# Neural-network predictions for materials that may not exist (not simulated directly)

| Crystal | Space group | Theory | Estimated band gap [eV] |
|---|---|---|---|
| monoclinic Cr2MnKO8 | P2_1/m, monoclinic | ML-HSE06 | 2.69 |
| orthorhombic Ga2YGdO6 | Pmc2_1, orthorhombic | ML-HSE06 | 5.74 |
| monoclinic C13H17MnClNO2 | P2_1, monoclinic | ML-HSE06 | 4.58 |
| Ta4MoTe9S | R3m | ML-HSE06 | 0.00 |
| monoclinic Ag4P7SbF48 | P2_1, monoclinic | ML-HSE06 | 2.79 |
| AgCoSe2 | C2/m | ML-HSE06 | 0.31 |
| triclinic C13H10N2O2 | P-1, triclinic | ML-HSE06 | 3.16 |
| monoclinic Bi8Co2ZnTi6O27 | Cc, monoclinic | ML-HSE06 | 3.30 |